In₀.₃₇₅Al₀.₆₂₅As₀.₃₇₅Sb₀.₆₂₅–AlAs₀.₂₅Sb₀.₇₅ heterointerface on a (001) AlSb substrate by ML-HSE06 + SOC (remark: this method failed a lab check) -> electron barrier from the first layer into the second 0.14 eV
Ga9Pd10Si8 [Cm], (010) surface by ML-RPBE -> adsorption energy of O by RPBE -0.56 eV
film of dimolybdenum boride on cadmium sulfide (0001̄) by ML-r2SCAN with HSE06 band edges (remark: this method failed a lab check) -> electron barrier 0.43 eV
rocksalt lithium iodide by ML-HSE06 hybrid DFT -> predicted band gap 5.21 eV
Nowotny–Juza lithium zinc phosphide (110) on top of cubic boron arsenide (110) by ML-r2SCAN+rVV10 (remark: this method failed a lab check) -> work of separation 1.15 J/m²
ZnSc₅Se₄ [I4/m] by ML-r2SCAN meta-GGA -> shear modulus 49.0 GPa
film of vanadium diboride on cadmium telluride (110) by ML-r2SCAN meta-GGA -> interface energy 1.75 J/m²
BaMgAlAgTe₄ [Cm] by ML-r2SCAN meta-GGA -> shear modulus 13.2 GPa